Crystal, Space group, Case, Method, Remark, (+/0) CTL above the VBM [eV]
YAgSnS3, Pnma, interstitial S, ML-HSE06, further charges may be stable, 0.33